Estimated by a model fitted to DFT

ML-estimated DFT-HSE06 run on alpha-Al₂O₃, Si substituting for Al next to Ni at an interstitial site (remark: shallow levels aren't counted) finished: trap level Et − Ev (-1/-3) = 7.63 eV
ML-DFT-HSE06 run on monoclinic HfO2 (space group P21/c), Ta on Hf's site next to interstitial Cr (remark: shallow levels aren't counted) finished: trap level Et − Ev (-1/-2) = 5.39 eV
ML-DFT-HSE06 run on cubic Y₂O₃ (space group Ia3̄), C substituting for O next to Si substituting for Y (remark: shallow levels aren't counted) finished: trap level Et − Ev (-1/-3) = 5.32 eV
ML-estimated DFT-HSE06 run on monoclinic Ga₂O₃, Ge substituting for Ga next to the Ga self-interstitial (remark: shallow levels aren't counted) finished: trap level Et − Ev (+4/+2) = 3.11 eV
surrogate DFT-HSE06 run on 3C-SiC, B substituting for Si next to Y substituting for Si (remark: shallow levels aren't counted) finished: trap level Et − Ev (-1/-2) = 1.54 eV
ML-predicted DFT-HSE06 run on α-quartz SiO₂, Ba substituting for Si next to Zn substituting for Si (remark: shallow levels aren't counted) finished: trap level Et − Ev (+2/+1) = 0.42 eV
ML-DFT-HSE06 run on zinc-blende ZnS (space group F-43m), C on Zn's site next to F on S's site (remark: shallow levels aren't counted) finished: trap level Et − Ev (+1/-1) = 2.38 eV
surrogate DFT-HSE06 run on m-ZrO₂, Re substituting for Zr next to Cl at an interstitial site (remark: shallow levels aren't counted) finished: trap level Et − Ev (-2/-3) = 5.03 eV
ML-predicted DFT-HSE06 run on A-type La₂O₃, As substituting for La next to W substituting for La (remark: shallow levels aren't counted) finished: trap level Et − Ev (-1/-3) = 4.29 eV
estimated DFT-HSE06 run on AlN, Ca substituting for Al next to Li at an interstitial site (remark: shallow levels aren't counted) finished: trap level Et − Ev (+1/0) = 0.63 eV
estimated DFT-HSE06 run on fluorite CeO₂, Cu substituting for Ce next to Mn substituting for Ce (remark: shallow levels aren't counted) finished: trap level Et − Ev (+1/0) = 0.81 eV
estimated DFT-HSE06 run on ZnO, Li at an interstitial site next to the Zn self-interstitial (remark: shallow levels aren't counted) finished: trap level Et − Ev (+3/+1) = 2.28 eV
ML-estimated DFT-HSE06 run on alpha-quartz GeO₂ (space group P3₁21), Be substituting for Ge next to F at an interstitial site (remark: shallow levels aren't counted) finished: trap level Et − Ev (-1/-2) = 3.47 eV
surrogate DFT-HSE06 run on rutile (TiO₂), Ge substituting for Ti next to a missing O atom (remark: shallow levels aren't counted) finished: trap level Et − Ev (+2/+1) = 3.09 eV
estimated DFT-HSE06 run on C (space group Fd3̄m), Cl at an interstitial site next to O at an interstitial site (remark: shallow levels aren't counted) finished: trap level Et − Ev (0/-1) = 3.02 eV
ML-DFT-HSE06 run on β-Si₃N₄, Ba substituting for Si next to Lu substituting for Si (remark: shallow levels aren't counted) finished: trap level Et − Ev (-1/-2) = 2.44 eV